A fitted model's guesses:

Formula & Space group & Theory & Result \\
\hline
cesium yttrium beryllium selenide (CsYBeSe$_{3}$) & #63 & ML-HSE06 & electronic contribution to the dielectric constant 4.70 \\
strontium copper zinc oxide (Sr$_{9}$Cu$_{2}$Zn$_{4}$O$_{14}$) & #12 & ML-HSE06, on the structure from r2SCAN & high-frequency dielectric constant (HSE06) 3.60 \\